- Ga0.8125Al0.1875N/Mg0.25Cd0.25Zn0.5O interface grown on ZnO(0001): ML-HSE06+SOC (remark: this method failed a lab check) VBM of Al0.1875Ga0.8125N relative to Mg0.25Cd0.25Zn0.5O 0.0 eV
- Al0.25Ga0.75As0.8125P0.1875/Al0.75Ga0.25As0.9375Sb0.0625 interface grown on GaAs(001): ML-HSE06+SOC (remark: this method failed a lab check) VBM of Al0.25Ga0.75As0.8125P0.1875 relative to Al0.75Ga0.25As0.9375Sb0.0625 0.1 eV
- InAs/Ge0.5Si0.5 interface grown on AlP0.5625Sb0.4375(001): ML-HSE06+SOC (remark: this method failed a lab check) VBM of InAs relative to Si0.5Ge0.5 0.0 eV
- AlAs0.125Sb0.875/In0.625Al0.375As0.75Sb0.25 on In0.125Al0.875Sb(001): ML-HSE06+SOC (remark: this method failed a lab check) VBM of AlAs0.125Sb0.875 relative to In0.625Al0.375As0.75Sb0.25 0.0 eV
- In0.1875Al0.8125As/In0.25Al0.25Ga0.5Sb on InP(001): ML-HSE06+SOC (remark: this method failed a lab check) VBM of In0.1875Al0.8125As relative to In0.25Al0.25Ga0.5Sb -1.2 eV
- Ge0.90625Sn0.09375/Sn on ZnSe(001): ML-HSE06+SOC (remark: this method failed a lab check) VBM of Ge0.90625Sn0.09375 relative to Sn 0.1 eV
- Ga0.1875Al0.8125As/AlAs interface grown on GaAs(110): ML-HSE06+SOC (remark: this method failed a lab check) VBM of Al0.8125Ga0.1875As relative to AlAs 0.1 eV
- Al0.5In0.5As/Ga0.6875In0.3125Sb interface grown on In0.875Ga0.125As(001): ML-HSE06+SOC (remark: this method failed a lab check) VBM of In0.5Al0.5As relative to In0.3125Ga0.6875Sb -1.0 eV
- AlAs/In0.1875Al0.25Ga0.5625Sb on AlAs0.9375P0.0625(001): ML-HSE06+SOC (remark: this method failed a lab check) VBM of AlAs relative to In0.1875Al0.25Ga0.5625Sb -1.7 eV
- MgS0.125Te0.875/In0.1875Al0.3125Ga0.5Sb on CdTe(001): ML-HSE06+SOC (remark: this method failed a lab check) VBM of MgS0.125Te0.875 relative to In0.1875Al0.3125Ga0.5Sb -1.4 eV
- In0.125Ga0.875As0.125Sb0.875/In0.1875Ga0.8125As0.25P0.75 interface grown on GaSb(001): ML-HSE06+SOC (remark: this method failed a lab check) VBM of In0.125Ga0.875As0.125Sb0.875 relative to In0.1875Ga0.8125As0.25P0.75 0.4 eV
- Al0.5625Ga0.4375As0.4375P0.5625/Ga0.75In0.25As interface grown on GaP0.75Sb0.25(001): ML-HSE06+SOC (remark: this method failed a lab check) VBM of Al0.5625Ga0.4375As0.4375P0.5625 relative to In0.25Ga0.75As -0.7 eV
- MgSe0.625S0.375/CdS interface grown on GaSb(001): ML-HSE06+SOC (remark: this method failed a lab check) VBM of MgS0.375Se0.625 relative to CdS -0.3 eV
- GaP0.875As0.125/In0.125Ga0.875As0.375P0.625 interface grown on GaAs(001): ML-HSE06+SOC (remark: this method failed a lab check) VBM of GaAs0.125P0.875 relative to In0.125Ga0.875As0.375P0.625 0.0 eV
- Ga0.125Al0.875N/Ga0.75In0.25N interface grown on GaN(0001): ML-HSE06+SOC (remark: this method failed a lab check) VBM of Al0.875Ga0.125N relative to In0.25Ga0.75N -0.8 eV
- Ga0.8125Al0.1875Sb/In0.5625Ga0.4375As0.75Sb0.25 interface grown on GaAs0.375Sb0.625(001): ML-HSE06+SOC (remark: this method failed a lab check) VBM of Al0.1875Ga0.8125Sb relative to In0.5625Ga0.4375As0.75Sb0.25 0.4 eV